# Learned estimates of DFT results for real and hypothetical materials (not calculations)

Crystal  Symmetry  Functional  Valence spin splitting [meV]
K₃NbSe₄  Pnma, #62  ML-r2SCAN + spin-orbit coupling  0.0
KLi₂Mg₂H₇  I4/mmm, #139  ML-r2SCAN + spin-orbit coupling  0.0
C8H12N2O4  P-1  ML-r2SCAN + spin-orbit coupling  0.0
Si₂₀H₂₈V₂O₄  P1̄, #2  ML-r2SCAN + spin-orbit coupling  0.0
K₂Na₂CeS₄  C2/m, #12  ML-r2SCAN + spin-orbit coupling  0.0
Cs₂NaN₃Cl₁₈  P3̄, #147  ML-r2SCAN + spin-orbit coupling  0.0
BaSr₄SnBr₁₂  P1̄, #2  ML-r2SCAN + spin-orbit coupling  0.0
Rb3As9P2  Pmm2  ML-r2SCAN + spin-orbit coupling  1.6
YHIBr  R3m, #160  ML-r2SCAN + spin-orbit coupling  74.0
CaNbO₃F  P2₁/m, #11  ML-r2SCAN + spin-orbit coupling  0.0
KCdP3O9  P-6c2  ML-r2SCAN + spin-orbit coupling  0.1
Rb2Al2O(YO3)2  C2  ML-r2SCAN + spin-orbit coupling  1.3
barium orthotellurate (Ba₃TeO₆)  P2₁/c, #14  ML-r2SCAN + spin-orbit coupling  0.0
AlI₂Cl  Cm, #8  ML-r2SCAN + spin-orbit coupling  5.7
MgSi₇C₇  P3m1, #156  ML-r2SCAN + spin-orbit coupling  0.0
CuY₅S₈  P1̄, #2  ML-r2SCAN + spin-orbit coupling  0.0
Cs₃Al₂SiAgSeS₆  I4̄, #82  ML-r2SCAN + spin-orbit coupling  9.9
KPbPS4  Pna21  ML-r2SCAN + spin-orbit coupling  1.5
strontium magnesium tungstate (Sr₂MgWO₆)  I4/m, #87  ML-r2SCAN + spin-orbit coupling  0.0
Se₂₀H₁₉F  P1̄, #2  ML-r2SCAN + spin-orbit coupling  0.0
K₂Ag₂HgCl₆  C2/m, #12  ML-r2SCAN + spin-orbit coupling  0.0
CsAgZnSe₂  I4₁/a, #88  ML-r2SCAN + spin-orbit coupling  0.0
Li₂MgCdSb₂  P4̄m2, #115  ML-r2SCAN + spin-orbit coupling  0.1
Pb₆HoO₇Cl  C2/m, #12  ML-r2SCAN + spin-orbit coupling  0.0
Si₇H₈N₂O₃  Pnma, #62  ML-r2SCAN + spin-orbit coupling  0.0
CaGa2As2  P63/mmc  ML-r2SCAN + spin-orbit coupling  0.0
Sn4H8Cl3NO  Cc  ML-r2SCAN + spin-orbit coupling  8.1
BaScSnWO₅N  Cm, #8  ML-r2SCAN + spin-orbit coupling  3.7
Ca₂As₇I  Pbam, #55  ML-r2SCAN + spin-orbit coupling  0.0
Sc₂OTe₂  C2/m, #12  ML-r2SCAN + spin-orbit coupling  0.0
C₃H₁₁N₁₁O₃  P1̄, #2  ML-r2SCAN + spin-orbit coupling  0.0
Li10AsRhO6  C2/m  ML-r2SCAN + spin-orbit coupling  0.0